| Compound | Functional | Remark | Result |
|---|---|---|---|
| Bi2GeTe4(0001)/ScAlN2(010) [wurtzite (10-10)], fit 2 | ML-r2SCAN+rVV10 with HSE06 band edges | - | conduction-band offset (Bi2GeTe4 minus ScAlN2) -3.54 eV |
| BaF2(110)/InSiTe3(0001) | ML-r2SCAN+rVV10 with HSE06 band edges | - | conduction-band offset (BaF2 minus InSiTe3) 4.93 eV |
| LaOBr(001)/CaTe(100) | ML-r2SCAN+rVV10 with HSE06 band edges | - | conduction-band offset (LaOBr minus CaTe) 0.03 eV |
| Bi2O2Te(103)/AlP(100) | ML-r2SCAN+rVV10 with HSE06 band edges | - | conduction-band offset (Bi2O2Te minus AlP) -1.37 eV |
| rhombohedral GeTe(11-20)/YF3(010), fit 2 | ML-r2SCAN+rVV10 with HSE06 band edges | - | conduction-band offset (GeTe minus YF3) -3.64 eV |
| NaBiO3(0001)/CaMoO4(001) | ML-r2SCAN+rVV10 with HSE06 band edges | - | conduction-band offset (NaBiO3 minus CaMoO4) -1.81 eV |
| NaF(100)/YSF(10-10) | ML-r2SCAN+rVV10 with HSE06 band edges | - | conduction-band offset (NaF minus YSF) 2.23 eV |
| LaLuO3(100)/monoclinic BiVO4(010) | ML-r2SCAN+rVV10 with HSE06 band edges | - | conduction-band offset (LaLuO3 minus BiVO4) 3.33 eV |
| InSe(0001) (P-6m2)/MoO3(100) | ML-r2SCAN+rVV10 with HSE06 band edges | - | conduction-band offset (InSe minus MoO3) 0.74 eV |
| Cs2SnCl6(110)/GdNbO4(110) | ML-r2SCAN+rVV10 with HSE06 band edges | 4f levels left out | conduction-band offset (Cs2SnCl6 minus GdNbO4) -2.90 eV |
| CaMg2Sb2(0001)/cubic ZnS(110) | ML-r2SCAN+rVV10 with HSE06 band edges | - | conduction-band offset (CaMg2Sb2 minus ZnS) -0.42 eV |
| NdOBr(001)/BaSiN2(010) | ML-r2SCAN+rVV10 with HSE06 band edges | 4f levels left out | conduction-band offset (NdOBr minus BaSiN2) -3.27 eV |
| AgAlS2(101)/ZnO(11-20), fit 3 | ML-r2SCAN+rVV10 with HSE06 band edges | - | conduction-band offset (AgAlS2 minus ZnO) 1.79 eV |
| F-43m BeSe(110) on Pnma YF3(111) | ML-r2SCAN+rVV10 with HSE06 band edges | - | conduction-band offset (BeSe minus YF3) -1.46 eV |
| cubic ZnS(110)/ScAuSn(110) | ML-r2SCAN+rVV10 with HSE06 band edges | - | conduction-band offset (ZnS minus ScAuSn) 0.91 eV |
| BaSiO3(001)/Ge(110) | ML-r2SCAN+rVV10 with HSE06 band edges | - | conduction-band offset (BaSiO3 minus Ge) 1.69 eV |
| Xe(110)/BP(110) | ML-r2SCAN+rVV10 with HSE06 band edges | - | conduction-band offset (Xe minus BP) 2.91 eV |
| YCuS2(100)/orthorhombic CaSnO3(001) | ML-r2SCAN+rVV10 with HSE06 band edges | - | conduction-band offset (YCuS2 minus CaSnO3) 1.28 eV |
| MgGeP2(001)/Cs2ZrCl6(110) | ML-r2SCAN+rVV10 with HSE06 band edges | - | conduction-band offset (MgGeP2 minus Cs2ZrCl6) 0.37 eV |
| AlInP2(001) [zincblende (100)]/Ba3GeO(010) | ML-r2SCAN+rVV10 with HSE06 band edges | - | conduction-band offset (AlInP2 minus Ba3GeO) 0.45 eV |
| Cmc21 Sr2Nb2O7(010) on Cmce BaSiN2(010) | ML-r2SCAN+rVV10 with HSE06 band edges | - | conduction-band offset (Sr2Nb2O7 minus BaSiN2) -3.57 eV |
| BP(111)B/CeO2(111) | ML-r2SCAN+rVV10 with HSE06 band edges | - | conduction-band offset (BP minus CeO2) 0.71 eV |
| CaS(100)/KAlF4(001) | ML-r2SCAN+rVV10 with HSE06 band edges | - | conduction-band offset (CaS minus KAlF4) -3.23 eV |
| MgAl2O4(100)/K2S3(100) | ML-r2SCAN+rVV10 with HSE06 band edges | - | conduction-band offset (MgAl2O4 minus K2S3) 1.83 eV |
| AgCl(100)/LiF(100) | ML-r2SCAN+rVV10 with HSE06 band edges | - | conduction-band offset (AgCl minus LiF) -5.34 eV |
| PbSb2O6(11-20)/TaON(100) | ML-r2SCAN+rVV10 with HSE06 band edges | - | conduction-band offset (PbSb2O6 minus TaON) -0.12 eV |
| NdGaO3(100)/Cu2CdGeTe4(001) | ML-r2SCAN+rVV10 with HSE06 band edges | 4f levels left out | conduction-band offset (NdGaO3 minus Cu2CdGeTe4) 1.68 eV |
| hexagonal CdS(11-20)/tetragonal GeO2(110) | ML-r2SCAN+rVV10 with HSE06 band edges | - | conduction-band offset (CdS minus GeO2) 0.31 eV |
| SnSe(100) (Pnma)/cubic ZnS(100), fit 2 | ML-r2SCAN+rVV10 with HSE06 band edges | - | conduction-band offset (SnSe minus ZnS) -1.43 eV |
| PtP2(100)/B6P(01-12) | ML-r2SCAN+rVV10 with HSE06 band edges | - | conduction-band offset (PtP2 minus B6P) -0.41 eV |
| Ba3V2O8(0001)/rhombohedral Al2O3(0001) | ML-r2SCAN+rVV10 with HSE06 band edges | - | conduction-band offset (Ba3V2O8 minus Al2O3) -2.86 eV |
| ZrS3(001)/TiO2(100) (P42/mnm) | ML-r2SCAN+rVV10 with HSE06 band edges | - | conduction-band offset (ZrS3 minus TiO2) 0.37 eV |